Estimates, from a fitted model

Importantly, the ML-estimated hardness of Hf5Si2C3 is 8 GPa.
In addition, the ML-estimated microhardness of LaCdCuS₃ is 5.1 GPa.
Actually the ML-estimated Vickers hardness of K₄Zn₂PbCl₁₀ is 3.0 GPa.